Task: estimate the ML-r²SCAN+rVV10 result for bilayer CaB2N2H10 (remark: this method failed a lab check).
Answer: work of separation 0.277 J/m2